Properties predicted by machine learning

We ran ML-r2SCAN+rVV10 and r2SCAN on BaErAgTe3 (barium erbium silver telluride) (Cmcm, no. 63) and found that its intensity of the strongest infrared line is 293 km/mol.